# Neural-network predictions for real and hypothetical materials (not simulated directly)

Calculations on ScNi2B2Pt (I4/mmm) with ML-r2SCAN meta-GGA yield a predicted band gap of 0.00 eV.
With ML-r2SCAN+U+rVV10, we obtain for NaTiF4 (Pbcn) a shear modulus of 23.9 GPa.
With ML-r2SCAN+rVV10, we obtain for bilayer NaClO2 (remark: this method failed a lab check) a work of separation of 0.288 J/m².
Calculations on the junction between β-(Al0.375Ga0.625)2O3 and β-AlGaO3 (substrate: β-Ga2O3(010)) with an ML model of a dielectric-dependent hybrid + spin-orbit coupling (remark: this method failed a lab check) yield an electron barrier from the first layer into the second of 0.31 eV.
With ML-r2SCAN meta-GGA, we obtain for the Au3In–InGaP2(110) interface an interface energy of 0.39 J/m².
Calculations on BaAu3Sn (P4/nmm) with ML-r2SCAN meta-GGA yield a resistivity at 300 K of 67 μΩ cm.
Calculations on Ni5Al4Ge (R-3m) with ML-r2SCAN meta-GGA yield a bulk modulus of 177 GPa.
With ML-r2SCAN+rVV10, we obtain for the NiS(10-11) (R3m)/Lu(0001) (P63/mmc) interface, lattice match 3 (remark: this method failed a lab check) a work of separation of 4.17 J/m².